Machine-learning estimates for real and hypothetical materials (not calculations):

ML-DFT (r2SCAN) gives Nb₂Pd₃Zn [P6₃/mmc] an elastic constant (C13) of 126 GPa.
ML-r2SCAN+rVV10 with HSE06 band edges gives RbAlF₄ (001)/cubic ZrO₂ (111) a conduction offset (film less substrate) of 4.94 eV.
ML-DFT (r2SCAN) predicts that Mg₁₃GeO₁₂ [R-3m] has a volume of 10.02 Å³ per atom.
ML-hybrid DFT (HSE06) gives MnSn2O6 [Pbcn] a lead of parallel spins over the best other order of -2 meV per magnetic atom.
ML-DFT (r2SCAN) predicts that Li₂NiAg₂Au₇ [C2/m] has a least unscreened plasma energy over polarisations of 4.72 eV.
ML-DFT (r2SCAN) predicts that Ag₆NiAl [R-3] has an absorption of a small sphere in water (400 to 700 nm) of 23.7 μm²/μm³.
ML-DFT (r2SCAN) predicts that HgK₂CS₂ [P3m1] has a Debye temperature of 192 K.
ML-r2SCAN with HSE06 band edges predicts that a TaPt₃ contact on diamond (100) (remark: this method failed a lab check) has a hole barrier of 0.99 eV.
ML-r2SCAN+rVV10 gives Li2Cd4TeSe2S2 [P-1] (at 300 K) a median speed (heat carriers) of 1.61 km/s.
ML-DFT (r2SCAN) predicts that La₃Ag₂In₉ [Immm] has a rms Fermi velocity of 5.18 ×10⁵ m/s.
ML-DFT (PBEsol) predicts that SbSe [P-3m1] has a Young's modulus of 49.8 GPa.
ML-DFT (r2SCAN) gives Ti₄C₂TeS [P-6m2] a resistivity times mean free path along best axis of 21.8 ×10⁻¹⁶ Ω m².